ML estimates for possibly hypothetical materials:

- crystalline NiW on amorphous HfO2 with 7 O/nm² between them: ML-r2SCAN (remark: a learned potential made the glass; this method failed a lab check) effective workfunction Φ_eff 4.8 eV